crystal & symmetry & system & functional & remark & change in net magnetisation [Bohr magnetons] \\
\hline
NaIr₂Ge₂ & No. 139 & neutral missing Na atom, under sodium-rich conditions & ML-DFT-r2SCAN & - & 0.0 \\
Ca₂ZnSbAs & No. 11 & neutral missing As atom, under arsenic-rich conditions & ML-r2SCAN+rVV10 & - & 0.9 \\
SmTaO₄ & No. 30 & neutral missing Ta atom, under tantalum-rich conditions & ML-DFT-r2SCAN & 4f moments left out & 1.0 \\
Ir₃Fe₃O & No. 227 & neutral missing Fe atom, under iron-rich conditions & ML-DFT-r2SCAN & - & 3.0 \\